Surrogate-model predictions

1. film of Fm-3m Rb2O(111) on F-43m GaAs(100): surrogate r2SCAN+rVV10 separation work 0.5 J m⁻²
2. film of P-4m2 AlInP2(112) [zincblende (110)] on Fm-3m KI(110): surrogate r2SCAN+rVV10 separation work 0.4 J m⁻²
3. film of Cmcm TaB(001) on P4/mmm TaRu(101): surrogate r2SCAN+rVV10 separation work 4.8 J m⁻²
4. film of Fm-3m Rh(111) on I4/m Ti5Se4(100): surrogate r2SCAN+rVV10 separation work 2.4 J m⁻²